Approximate values: calculated results with some random noise added.

Approximate DFT (r2SCAN) highest transition state energy for dopant hopping for the Ga–vacancy pair moving on the Ni sublattice in NiSi2 (nickel disilicide) (Fm-3m, No. 225, fluorite-type) (remark: In r2SCAN the search met a form with two or more host atoms on other elements' sites, 3.3 eV under the path's top; The r2SCAN search in 96 sites also met a path whose top is at only about 3.0 eV): about 0.29 eV.
Evaluating the highest transition state energy for dopant hopping for the Sc–vacancy pair moving on the Ga sublattice in GaSb (gallium(III) antimonide) (-3 charge state) with approximate DFT (r2SCAN) gives 0.61 eV.
If approximate hybrid DFT (HSE06) is used for the Zn–vacancy pair moving on the Al sublattice in Al2O3 (aluminum(III) oxide) (R-3c, No. 167, corundum, -4 charge state) (remark: The guest and the vacancy have formal charges of one sign, so they may repel, and be kept together only by the definition), the resulting highest transition state energy for dopant hopping is about 1.94 eV.
Result for the W–vacancy pair moving on the Ti sublattice in TiO2 (titanium(IV) oxide) (I41/amd, No. 141, anatase, -2 charge state), approximate hybrid DFT (HSE06) level, highest transition state energy for dopant hopping: 2.7 eV.
Turning to In migration by the vacancy mechanism in ZnS (F-43m, zinc-blende, on Zn's site, paired with a vacancy of Zn, charge -1), the approximate DFT (r2SCAN) highest transition state energy for dopant hopping amounts to 1.05 eV.
Q: What is the approximate DFT (r2SCAN) highest transition state energy for dopant hopping for the Ge–vacancy pair moving on the Ni sublattice in NiSi2 (nickel disilicide) (Fm-3m, No. 225, fluorite-type) (remark: In r2SCAN the search met a form with two or more host atoms on other elements' sites, 3.1 eV under the path's top)? A: 0.81 eV.
